Estimates, from a fitted model

# ML-estimated enthalpy of formation [eV/atom]; ML-estimated volume per atom [Å³/atom]; ML-estimated thermal conductivity [W/(m K)]; ML-estimated Debye temperature [kelvin]; ML-estimated Young's modulus [gigapascals]
Ga$_{2}$CuO$_{4}$, -1.85 10.30 6.2 517 194
MoCo, -0.03 12.99 34.5 419 259
Cu$_{4}$Pt, -0.10 12.46 151 312 154
Zn$_{4}$B$_{6}$S$_{13}$, -0.76 16.27 6.9 446 118
GeLa2, -0.72 30.5 3.45 211 68
Ir$_{1.96}$Tb$_{0.04}$S$_{3}$, -0.50 15.94 10.1 353 207
FeCrO4, -1.72 12.28 5.3 472 109
Mg5Zr2, -0.06 22.3 30.4 361 83
AlPO$_{3}$, -2.76 12.37 10.8 528 101
Ba$_{3}$DyH$_{9}$, -0.62 15.72 2.42 282 59
Tl$_{4}$S$_{12}$Si$_{5}$, -0.76 25.5 1.08 181 26.8
Cs$_{2}$Fe$_{3}$, 0.23 34.0 3.79 126 17.8
gallium trihydride, 0.17 13.24 6.0 257 19.5
W7Sn3, 0.19 17.16 17.2 316 257
Co2O3, -1.27 8.95 17.2 619 295
Gd0.7La0.3CoO2.992, -2.60 10.88 3.80 477 229